Values estimated by a neural network for known or invented materials

Within ML-r²SCAN, TiTaN₃ (P42₁2) is found to have an electron polaron mass of 0.5 m_e.
LaGaO₄ (P2/c) was studied in ML-r²SCAN, where its electron polaron mass equals 2.4 m_e.
Ca₂SnO₄ (Imma) was studied in ML-r²SCAN, where its electron polaron mass equals 0.5 m_e.
Within ML-r²SCAN+rVV10 and r²SCAN, Sr₂Ca₄LaSbSe₆ (R3m) is found to have an electron polaron mass of 0.5 m_e.
Within ML-r²SCAN, Au₃BO₆ (P1̄) is found to have an electron polaron mass of 2.4 m_e.
Within ML-r²SCAN, BeGa₂Co₂O₇ (P2/c) is found to have an electron polaron mass of 2.6 m_e.
SrCa2WN4 (Pmn21) was studied in ML-r²SCAN, where its electron polaron mass equals 1.5 m_e.
Within ML-r²SCAN, NaAuSe₂ (Pnma) is found to have an electron polaron mass of 0.8 m_e.
Within ML-r²SCAN, ordered Cd₀.₂Zn₀.₈S (P6₃mc) is found to have an electron polaron mass of 0.21 m_e.
zircon-type YVO₄ was studied in ML-r²SCAN, where its electron polaron mass equals 2.1 m_e.
Mg₂ZnTe₂S (Cmc2₁) was studied in ML-r²SCAN, where its electron polaron mass equals 0.22 m_e.
Within ML-r²SCAN, AlNbO₄ (P3₁21) is found to have an electron polaron mass of 8 m_e.
Within ML-r²SCAN, Ra₁₇Sb₈TeO₃₈ (Pbca) is found to have an electron polaron mass of 0.8 m_e.
Within ML-r²SCAN, Th₂Np₂N₇ (Fd3̄m) is found to have an electron polaron mass of 2.4 m_e.
Y₂CO₅ (P2₁/c) was studied in ML-r²SCAN, where its electron polaron mass equals 5 m_e.
Within ML-r²SCAN+rVV10 and r²SCAN, Cs₂PoCl₆ (Fm3̄m) is found to have an electron polaron mass of 1.3 m_e.
Within ML-r²SCAN, K2Sc2Sb2O7 (P-3m1) is found to have an electron polaron mass of 1.5 m_e.
Li3Y3Se4S2 (R-3m) was studied in ML-r²SCAN+rVV10 and r²SCAN, where its electron polaron mass equals 0.8 m_e.
Ag2SrSiO4 (P63cm) was studied in ML-r²SCAN, where its electron polaron mass equals 0.7 m_e.
Within ML-r²SCAN, Ba4CePu2HfO12 (P-1) is found to have an electron polaron mass of 7 m_e.
CSeO5 (C2/c) was studied in ML-r²SCAN, where its electron polaron mass equals 1.9 m_e.
Within ML-r²SCAN+rVV10 and r²SCAN, SrAg₂SnTe₃S (P1) is found to have an electron polaron mass of 0.39 m_e.
CsBi₂VO₆ (P1̄) was studied in ML-r²SCAN, where its electron polaron mass equals 6 m_e.
CaB₂S₄ (P2₁/c) was studied in ML-r²SCAN, where its electron polaron mass equals 2.7 m_e.